Estimates for ideal, clean interfaces

Task: estimate the estimated r2SCAN+rVV10 result for CoPt(001) on top of Nb2C(100).
Answer: work of separation 3.77 J/m²

Q: What does estimated r2SCAN+rVV10 give for IrO2(100) on top of La2Zr2O7(110) (remark: this method failed a lab check: work of separation)?
A: The work of separation is 1.48 J/m².

Q: What does estimated r2SCAN+rVV10 give for LaTaO4(001) on top of MnTiO3(01-12)?
A: The work of separation is 1.41 J/m².

Q: What does estimated r2SCAN+rVV10 give for ZrH2(101) on top of MgAl2O4(100) (remark: this method failed a lab check: work of separation)?
A: The work of separation is 1.61 J/m².

Q: What does estimated r2SCAN+rVV10 give for RuAs2(101) on top of CaTe(100)?
A: The work of separation is 0.93 J/m².

Task: estimate the estimated r2SCAN+rVV10 result for MnPt(101) on top of ZnF2(101) (remark: this method failed a lab check: work of separation).
Answer: work of separation 1.27 J/m²

Q: What does estimated r2SCAN+rVV10 give for P3112 V6C5(0001) on P63/mmc AuSn(0001)?
A: The work of separation is 2.71 J/m².

Task: estimate the estimated r2SCAN+rVV10 result for Pm-3m TiIr3(110) on P63/mmc MnAs(10-10).
Answer: work of separation 3.7 J/m²

Q: What does estimated r2SCAN+rVV10 give for Ti2InN(0001) on top of LaSF(001) (remark: this method failed a lab check: work of separation)?
A: The work of separation is 2.27 J/m².

Q: What does estimated r2SCAN+rVV10 give for Pt3Ge2(001) on top of TiAl(001)?
A: The work of separation is 4.4 J/m².

Task: estimate the estimated r2SCAN+rVV10 result for Pt(001) on Ta2O5(110) (B-type pentoxide structure) (remark: this method failed a lab check: a work of adhesion's change between two substrates).
Answer: work of separation 1.2 J/m²

Q: What does estimated r2SCAN+rVV10 give for Cr2AlC(0001) on top of AlF3(0001) (remark: this method failed a lab check: work of separation)?
A: The work of separation is 0.89 J/m².

Q: What does estimated r2SCAN+rVV10 give for LaMg(100) on top of LaMg3(100)?
A: The work of separation is 1.54 J/m².

Task: estimate the estimated r2SCAN+rVV10 result for Ba3P14(010) on top of BaTe2(112).
Answer: work of separation 0.66 J/m²

Task: estimate the estimated r2SCAN+rVV10 result for BaPd(111) on top of Pm(0001).
Answer: work of separation 1.72 J/m²

Q: What does estimated r2SCAN+rVV10 give for the MoSi-terminated Mo3Si(001)–V(110) interface (remark: this method has passed no lab check, and failed one on pairs that react)?
A: The work of separation is 5 J/m².